ML estimates for possibly hypothetical materials (not first-principles results):

Within ML-r2SCAN+U, Zn<sub>2</sub>MnGeO<sub>6</sub> in C2/m (remark: without LO-TO splitting) is found to have a highest Γ-point phonon frequency of 737 cm^-1. Within ML-DFT-r2SCAN, Ba<sub>2</sub>NpSnS<sub>6</sub> in P2<sub>1</sub>/c (remark: without LO-TO splitting) is found to have a highest Γ-point phonon frequency of 350 cm^-1. Ru7Pt3 in P63mc was studied in ML-DFT-r2SCAN (remark: without LO-TO splitting), where its highest Γ-point phonon frequency equals 244 cm^-1. Within ML-DFT-r2SCAN, Sr<sub>2</sub>Mg<sub>2</sub>CrH<sub>8</sub> in R-3m (remark: without LO-TO splitting) is found to have a highest Γ-point phonon frequency of 1562 cm^-1. Within ML-r2SCAN+rVV10, CaTl3Br16F in P4mm (remark: without LO-TO splitting) is found to have a highest Γ-point phonon frequency of 303 cm^-1. Cr<sub>2</sub>Bi<sub>2</sub>Te<sub>3</sub>Se<sub>3</sub> in P2<sub>1</sub> was studied in ML-r2SCAN+rVV10 (remark: without LO-TO splitting), where its highest Γ-point phonon frequency equals 245 cm^-1. Within ML-r2SCAN+rVV10, Ca3As2 in C2/m (remark: without LO-TO splitting) is found to have a highest Γ-point phonon frequency of 248 cm^-1. Within ML-DFT-r2SCAN, Mg<sub>2</sub>Ag<sub>2</sub>Ga in Immm (remark: without LO-TO splitting) is found to have a highest Γ-point phonon frequency of 236 cm^-1. Within ML-HSE06+D3, NaTaO<sub>2</sub> in P6<sub>3</sub>/mmc (remark: without LO-TO splitting) is found to have a highest Γ-point phonon frequency of 717 cm^-1. Ti<sub>6</sub>NbGa<sub>5</sub> in Immm was studied in ML-DFT-r2SCAN (remark: without LO-TO splitting), where its highest Γ-point phonon frequency equals 301 cm^-1. the niobium aluminum copper boride Nb8Al3CuB15 in P-3m1, No. 164 was studied in ML-DFT-r2SCAN (remark: without LO-TO splitting), where its highest Γ-point phonon frequency equals 819 cm^-1. Within ML-DFT-r2SCAN, Cu<sub>4</sub>ZnFeGe<sub>2</sub>S<sub>8</sub> in Amm2 (remark: without LO-TO splitting) is found to have a highest Γ-point phonon frequency of 379 cm^-1.